Surrogate-model predictions

HfO2 [Pca21], complex of B occupying one Hf site and the Zr-on-Hf substitution at nearest-neighbour separation by surrogate HSE06 -> binding energy of the 0 complex 0.03 eV
4H-SiC [P63mc], Pt on Si's site next to interstitial N by ML-estimated HSE06 -> binding energy (positive if they attract) (between neutral defects) 1.5 eV